SrMgSnSb2 (space group Cmc21), at 300 K
functional: ML-r²SCAN+rVV10
lattice thermal conductivity κL: 1.14 W/(m·K)